# Learned estimates of DFT results for materials that may not exist (not first-principles results)

We ran ML-r2SCAN meta-GGA on the (11-20) facet of Hf2TiS6 in P-3m1, #164 (from the bulk band edges) and found that its VBM depth below vacuum is 6.13 eV.
When amorphous Si48Nb42Al10 oxynitride with 50% N is calculated with ML-r2SCAN+rVV10 (remark: a learned potential made the glass), the elastic modulus is 137 GPa.